Surrogate-model predictions

According to ML-estimated HSE06, a complex of silver substituting for zinc and aluminum on the zinc site in crystalline InGaZnO4, with Ga and Zn ordered in rows (remark: shallow levels aren't counted) has a (+1/0) level measured from the valence band maximum of 0.64 eV. At the ML-HSE06 level, C on O's site next to Li on Ti's site in anatase TiO2 [I41/amd] (remark: shallow levels aren't counted) shows a thermodynamic +3/+1 level above the valence band of 2.94 eV. According to estimated HSE06, the As_Si-Mg_Si complex in 4H-SiC (remark: shallow levels aren't counted) has a transition level above valence band (+1/0) of 0.31 eV. According to estimated HSE06, N at a site normally held by S directly beside Sn occupying one Mo site in 2H-MoS2 (remark: shallow levels aren't counted) has a (-2/-3) level measured from the valence band maximum of 1.23 eV.